Estimates, from a fitted model

# ML-estimated refractive index; ML-estimated bandgap [electronvolts]; ML-estimated bulk modulus B [gigapascals]; ML-estimated total thermal conductivity [W/(m K)]
Ba2ZnF6: 1.5, 7.9, 60, 1.89
GaRbS4Sn: 2.1, 2.9, 20.0, 1.23
sodium hexafluoroplatinate (Na2PtF6): 1.5, 3.2, 34.1, 1.81
Zn3TeS6: 2.6, 2.2, 36.8, 1.21
CoSn4Pb2CO11: 2.2, 2.5, 74, 1.51
Mn(OF3)2Cl2: 1.6, 3.1, 15.2, 1.21
Ba4Na2Hf2Se2O15: 1.9, 4.2, 99, 1.53
Sr0.9Ni0.1Cl2: 1.7, 4.7, 34.4, 1.31
Rb3Mg6GaP6: 2.6, 2.0, 38.3, 2.53
SePH3N7: 1.8, 3.4, 11.5, 2.36
BaYCuSbF4: 2.2, 1.5, 61, 5.8
Ni7Zr3O12Br2: 2.1, 3.0, 122, 4.39
Hg0.95V0.05I: 2.6, 2.0, 17.9, 0.412
KMnH4Br3O2 (No. 2): 1.7, 4.8, 17.5, 0.87
HoGaO3: 2.0, 5.1, 188, 6.7
Ca2VHO4: 1.9, 1.9, 97, 3.59
Pr3GaO6 (No. 148): 2.0, 4.7, 137, 2.65
NaI0.08Cl0.92: 1.6, 7.6, 23.7, 3.10
K3ScC6N6: 1.5, 6.3, 17.3, 2.31
Zn2CdWO6: 2.1, 3.4, 145, 2.27
Fe2O12Rb2W3: 1.9, 2.2, 45.0, 1.96
CsC2AuN2: 1.7, 3.8, 13.7, 1.42
SrZnSi2O6: 1.7, 6.3, 99, 2.88
Ca0.589Cd0.292Sr0.0238Ba0.0952F2: 1.5, 8.2, 77, 1.79
AgY(WO4)2: 2.2, 3.5, 120, 1.93
CdHSeF (No. 62): 2.1, 3.0, 33.8, 1.50
calcium bromide iodide (CaIBr): 1.9, 6.0, 15.0, 1.40
Cs4K2TeMo4O18: 1.8, 3.5, 29.4, 0.97
RbLuP2O7: 1.6, 7.1, 48.8, 1.91
Rb3ZnBr5: 1.6, 5.4, 12.3, 0.65
lead(IV) sulfide (PbS2): 3.4, 1.1, 56, 1.46
Be2GeTe4: 3.1, 0.78, 39.7, 3.86